Machine-learning estimates, not calculations

Task: estimate the surrogate r2SCAN+rVV10 result for the γ-Ni(111)/orthorhombic Ba2ZnAs2(010) interface (remark: this method failed a lab check: work of separation).
Answer: work of separation per unit area 1.42 J/m^2

Task: estimate the surrogate r2SCAN+rVV10 result for the tetragonal Y2BiO2(001)/cubic Fe3O4(100) interface.
Answer: work of separation per unit area 2.92 J/m^2

Q: What does surrogate r2SCAN+rVV10 give for the cubic LuS(100)/orthorhombic SrSn(010) interface?
A: The work of separation per unit area is 0.61 J/m^2.

Q: What does surrogate r2SCAN+rVV10 give for Fm-3m Co2FeAl(110) on I4/mmm ZrH2(101)?
A: The work of separation per unit area is 2.78 J/m^2.

Task: estimate the surrogate r2SCAN+rVV10 result for the MgCu2-type NdPt2(111)/face-centered cubic Th(111) interface.
Answer: work of separation per unit area 3.07 J/m^2

Q: What does surrogate r2SCAN+rVV10 give for the tetragonal NbPd3(112)/tetragonal NiF2(110) interface (remark: this method failed a lab check: work of separation)?
A: The work of separation per unit area is 1.08 J/m^2.

Task: estimate the surrogate r2SCAN+rVV10 result for Pbcn Rh2O3(100) on Pcca BiGaO3(100).
Answer: work of separation per unit area 1.58 J/m^2

Task: estimate the surrogate r2SCAN+rVV10 result for the hexagonal CuS(0001)/fluorite-type PtIn2(111) interface.
Answer: work of separation per unit area 1.26 J/m^2

Q: What does surrogate r2SCAN+rVV10 give for the cubic TiN(100)/cubic Hg3S2Cl2(100) interface (remark: this method failed a lab check: work of separation)?
A: The work of separation per unit area is 1.27 J/m^2.

Q: What does surrogate r2SCAN+rVV10 give for the hexagonal BaAg5(0001)/rhombohedral NaBiO3(0001) interface (remark: this method failed a lab check: work of separation)?
A: The work of separation per unit area is 2.24 J/m^2.

Q: What does surrogate r2SCAN+rVV10 give for Pnma Ni2Si(100) on P3221 SiO2(10-11) (remark: this method failed a lab check: work of separation)?
A: The work of separation per unit area is 1.98 J/m^2.

Q: What does surrogate r2SCAN+rVV10 give for Mo2C(101) with a Ca(001) overlayer (remark: this method has passed no lab check, and failed one on pairs that react)?
A: The interface separation energy is 2.28 J/m^2.

Task: estimate the surrogate r2SCAN+rVV10 result for the α-GaGeTe(0001)/tetragonal BaS3(101) interface.
Answer: work of separation per unit area 0.28 J/m^2

Q: What does surrogate r2SCAN+rVV10 give for the hexagonal MoS2(0001)/antifluorite K2Te(111) interface?
A: The work of separation per unit area is 0.26 J/m^2.

Task: estimate the surrogate r2SCAN+rVV10 result for the hexagonal Mg(10-10)/B1 KF(100) interface (remark: this method failed a lab check: work of separation).
Answer: work of separation per unit area 0.34 J/m^2

Q: What does surrogate r2SCAN+rVV10 give for the cubic Cs2PbCl6(100)/SiO2(001) (P41212) interface?
A: The work of separation per unit area is 1.27 J/m^2.